These calculated values have been blurred a little, so none is exact

| Formula | Symmetry | System | Theory | Remark | Result |
|---|---|---|---|---|---|
| WS2 | P63/mmc | N migration by the vacancy mechanism, bulk 2H, on S's site, paired with a vacancy of S, charge -1 | approximate DFT-r2SCAN | - | migration energy barrier E_m parallel to the (0 0 1) plane 2.96 eV |
| Ga1 In1 O4 Zn1 | No. 10 | Sn_{In}–W_{In} center, an ordered alloy | approximate DFT-HSE06 | Sn_In–W_In(+4) may not be converged | transition level (3+/4+) above E_v 2.1 eV |
| cubic BN | - | Be_{B}–C_{B} center | approximate DFT-HSE06 | - | binding energy E_b (positive if bound) for Be_{B}⁻ + C_{B}⁺ → (Be_{B}-C_{B})⁰ 1.12 eV |
| hexagonal GaN | - | Ca_{Ga}–Mg_{Ga} center | approximate DFT-HSE06 | the host may rearrange around Ca_Ga–Mg_Ga(+1) | donor level (0/+) above E_v -0.08 eV |
| 4H-SiC | P63mc | B on Si's site next to Cl on C's site | approximate DFT-HSE06 | - | binding energy E_b (positive if bound) for neutral defects 4.4 eV |
| diamond cubic Si | Fd-3m | As on Si's site next to interstitial Si | approximate DFT-HSE06 | As_Si–Si_i(0) has rearranged away from the named sites | binding energy E_b (positive if bound) for As_{Si}⁺ + Siᵢ⁻ → (As_{Si}-Siᵢ)⁰ 1.19 eV |
| ordered Hf₀.₅Zr₀.₅O₂ | No. 7 | La_{Hf}–Ta_{Hf} center, an ordered alloy | approximate DFT-HSE06 | the host may rearrange around La_Hf–Ta_Hf(+2) | double donor level (+/2+) above E_v 0.25 eV |
| baddeleyite (ZrO₂) | - | Ga_{Zr}–N_{O} center | approximate DFT-HSE06 | Ga_Zr–N_O(+6) may not be converged; the host may rearrange around Ga_Zr(+1) | binding energy E_b (positive if bound) for Ga_{Zr}⁺ + N_{O}⁵⁺ → (Ga_{Zr}-N_{O})⁶⁺ 2.39 eV |
| cubic Sc2O3 | Ia-3 | Al on Sc's site next to a vacancy of Sc | approximate DFT-HSE06 | - | binding energy E_b (positive if bound) for Al_{Sc}⁰ + Va_{Sc}³⁻ → (Al_{Sc}-Va_{Sc})³⁻ -0.46 eV |
| sapphire (Al₂O₃) | - | Va_{Al}–Hᵢ center | approximate DFT-HSE06 | the host may rearrange around v_Al–H_i(-4); v_Al–H_i(-4) may not be converged | transition level (4-/2-) above E_v 6.84 eV |
| α-quartz SiO2 | P3221 | P on Si's site next to S on O's site | approximate DFT-HSE06 | - | transition level (-/+) below E_c 2.2 eV |
| rutile SnO₂ | No. 136 | vacancy-mediated scandium diffusion on the tin sublattice, q=-5 | approximate DFT-r2SCAN | r2SCAN's barrier changed by -0.33 eV from the smaller supercell to the larger, so it may not be converged in the cell's size; The guest and the vacancy have formal charges of one sign, so they may repel, and be kept together only by the definition | migration barrier in all three dimensions 2.05 eV |